Rough figures, taken from calculations and perturbed at random.

Approximate r2SCAN meta-GGA unrelaxed work of separation for the largely disordered Tl/a-HfO₂ interface, with 7 interfacial O atoms per nm² (remark: a learned potential made the glass): about 2.64 J/m².
The short answer is that the approximate HSE06 hybrid DFT binding energy (positive if they attract) (Fe_Ga(0) + S_O(+2) → Fe_Ga–S_O(+2)) for Fe on Ga's site next to S on O's site in beta-Ga2O3 (C2/m) is 0.0 eV.
Result for a pair made of the fluorine interstitial and the fluorine interstitial (Fᵢ–Fᵢ) in diamond cubic Si, approximate HSE06 hybrid DFT level, binding energy (positive if they attract) (Fermi level at mid-gap): about 0.81 eV.
When a pair made of a lithium dopant on a gallium site and a boron dopant on a gallium site (Li_Ga–B_Ga) in α-GaN is treated with approximate HSE06 hybrid DFT, the binding energy (positive if they attract) (between neutral defects) is about 0.54 eV.
If you need the segregation energy (from the interior of GaAs) for scandium sitting on aluminum or gallium sites where the Al₀.₅Ga₀.₅As layer meets the underlying GaAs(001) (1.56×10¹⁴ per cm²), approximate r2SCAN meta-GGA gives -0.1 eV.
Note that the approximate HSE06 + SOC segregation energy from the bulk for indium replacing silicon at site 4 (surrounded by 1 Ti and 4 Si) in atomic plane 2 of sample 19 of an amorphous Ti₀.₅₀Si₀.₅₀ contact on silicon is -1.16 eV.
As for the Si₀.₅Ge₀.₅/Si(111) heterostructure with an interfacial Ge or Si atom replaced by N (1.95×10¹⁴ per cm²) (remark: another sort of site lies lower; the alloy is an ordered stand-in), the segregation energy (from the interior of Si) with approximate HSE06 hybrid DFT comes out at -0.2 eV.
This section concerns the InAs/GaSb(001) heterojunction with an interfacial Be_Ga defect (1.33×10¹⁴ per cm²), whose energy relative to the main interface site (in place of Ga, in the second atomic layer of GaSb) in approximate r2SCAN meta-GGA is about -0.02 eV.
Our approximate r2SCAN+rVV10 estimate of the work of separation for tetragonal HfO₂(001) on top of Mg₃NF₃(100) is about 1.32 J/m².
According to approximate LDA (VASP, on a learned potential's structure, mesh ang: 32), the segregation energy per defect for form II of the copper Σ = 19 (331) grain boundary with oxygen occupying interstice 1 equals about -1.0 eV.
Our approximate r2SCAN meta-GGA estimate of the free energy of segregation to grain boundaries for ruthenium in palladium at 800 K is -0.1 eV.
Applied to monolayer SnS contacted by TiN(100), approximate r2SCAN+rVV10 gives the unrelaxed work of separation as 1.07 J/m².
What does approximate r2SCAN meta-GGA give for the top of the highest hop in which the guest moves of oxygen-vacancy-assisted migration of oxygen-site fluorine in GeO₂ (P4₂/mnm, rutile, q=+1)? 4.0 eV.
With approximate HSE06 hybrid DFT, the transition level above valence band (+3/+2) for a pair made of a missing oxygen atom and a silicon dopant on a lanthanum site (v_O–Si_La) in hexagonal La₂O₃ (P3̄m1) is about 3.46 eV.
Approximate r2SCAN meta-GGA segregation energy per defect for a Σ3(111) grain boundary in Ir with Si for its tight atom: -0.5 eV.
